Machine-learning estimates, not calculations

Task: estimate the surrogate HSE06 result for In on Sn's site next to Si on Sn's site in rutile SnO2 in P42/mnm.
Answer: neutral complex dissociation energy 0.72 eV

Q: What does surrogate HSE06 give for interstitial Co next to interstitial Na in silicon?
A: The complex binding energy, Co_i(+1) + Na_i(+1) → Co_i–Na_i(+2) is -0.28 eV.

Q: What does ML-r2SCAN give for Cr in interstitial configuration in the +3 charge state in Y3Al5O12 (garnet)?
A: The energy barrier for diffusion (excluding formation) is 1.14 eV.

Q: What does ML-predicted r2SCAN give for Zn atom at an interstitial site, q = +1 in SiO2 (α-quartz)?
A: The rate-limiting migration barrier is 0.1 eV.